Estimates for ideal, clean interfaces

| Formula | Theory | Remark | W_sep [J/m^2] |
|---|---|---|---|
| I-43d Y2C3 (110)/P-6m2 MoC (10-10) interface | ML-estimated r2SCAN+rVV10 | - | 3.25 |
| I-42d AgAlS2 (103)/I-42m Cu2CdGeSe4 (103) interface | ML-estimated r2SCAN+rVV10 | - | 1.46 |
| P-6m2 ZrTe (10-11)/P63/mmc NbSe2 (0001) interface | ML-estimated r2SCAN+rVV10 | - | 1.74 |
| P63/mmc Ti (10-10)/P4/nmm BaZrN2 (001) interface | ML-estimated r2SCAN+rVV10 | this method failed a lab check: work of separation | 1.89 |
| Pm-3m BaSnO3 (100)/Pnma BaCu2S2 (100) interface | ML-estimated r2SCAN+rVV10 | - | 1.47 |
| Pm-3m AuZn (110)/F-43m InP (110) interface | ML-estimated r2SCAN+rVV10 | this method failed a lab check: work of separation | 1.23 |
| Pm-3m TbHg(100) on I4/mcm Ta2B(001) | ML-estimated r2SCAN+rVV10 | - | 3.48 |
| P63/mmc MoSe2(0001) on Pm-3m CsPbCl3(110) | ML-estimated r2SCAN+rVV10 | - | 0.22 |
| P-31m Ta2N (0001)/Fd-3m Si (100) interface | ML-estimated r2SCAN+rVV10 | this method failed a lab check: work of separation | 4.05 |
| Pmn21 TaIrTe4 (001)/Pmn21 Cu3AsS4 (010) interface | ML-estimated r2SCAN+rVV10 | this method failed a lab check: work of separation | 0.44 |
| P63/mmc Ta3AlC2 (0001)/C2/m Pt3Si (11-1) interface | ML-estimated r2SCAN+rVV10 | - | 4.93 |
| Pm-3n Mo3Si (110)/Pm-3m ThRh3 (100) interface | ML-estimated r2SCAN+rVV10 | - | 5.34 |